Estimated by a model fitted to DFT

formula & theory & remark & work of separation per unit area [J m⁻²] \\
\hline
I-4 Zr3Te(100) on Fm-3m HfN(100) & ML-predicted r²SCAN+rVV10 & - & 2.19 \\
tetragonal CdSnAs$_{2}$(100)/orthorhombic BaCeO$_{3}$(010) interface & ML-predicted r²SCAN+rVV10 & - & 0.61 \\
L10 MnPt(101)/TiSi$_{2}$(001) (Fddd) interface & ML-predicted r²SCAN+rVV10 & - & 3.72 \\
rhombohedral KHoS$_{2}$(10-14)/tetragonal CuGaTe$_{2}$(110) interface & ML-predicted r²SCAN+rVV10 & - & 0.48 \\
Im-3m Na(100) on I4/mmm Sr4As2O(001) & ML-predicted r²SCAN+rVV10 & this method failed a lab check: work of separation & 0.42 \\
P-3m1 Ni2In3(10-10) on Fm-3m Cu(100) & ML-predicted r²SCAN+rVV10 & - & 2.61 \\
P213 PdGa(100) on I4/mmm Ca4P2O(001) & ML-predicted r²SCAN+rVV10 & this method failed a lab check: work of separation & 1.24 \\
rock-salt LaBi(100)/trigonal Sm$_{2}$O$_{2}$S(0001) interface & ML-predicted r²SCAN+rVV10 & this method failed a lab check: work of separation & 0.91 \\
fcc Pb(111)/trigonal TiSe$_{2}$(0001) interface & ML-predicted r²SCAN+rVV10 & - & 0.68 \\
hexagonal WC(10-10)/cubic Ir(100) interface & ML-predicted r²SCAN+rVV10 & - & 5.41 \\
I4/mcm CoSn2(110) on Pnma PbCl2(001) & ML-predicted r²SCAN+rVV10 & this method failed a lab check: work of separation & 0.39 \\
fcc Pt(111)/trigonal Ag$_{2}$BaS$_{2}$(0001) interface & ML-predicted r²SCAN+rVV10 & this method failed a lab check: work of separation & 1.59 \\
tetragonal CuAl$_{2}$(110)/trigonal Ge$_{2}$Sb$_{2}$Te$_{5}$(0001) interface & ML-predicted r²SCAN+rVV10 & this method failed a lab check: work of separation & 0.63 \\
zinc-blende AlSb(111)B/rhombohedral CaCO$_{3}$(0001) interface & ML-predicted r²SCAN+rVV10 & - & 0.74 \\
hexagonal PdTe(0001)/cubic GaAs(111)A interface & ML-predicted r²SCAN+rVV10 & this method failed a lab check: work of separation & 1.63 \\
hexagonal NbAu$_{2}$(11-20)/orthorhombic SrCaSn(001) interface & ML-predicted r²SCAN+rVV10 & this method failed a lab check: work of separation & 1.99 \\